Values estimated by a neural network for real and hypothetical materials (not first-principles results):

Calculations on amorphous Si92Ni8 oxynitride with 8% N with ML-r²SCAN+rVV10 (remark: a learned potential made the glass) yield a formation energy of -2.73 eV atom⁻¹.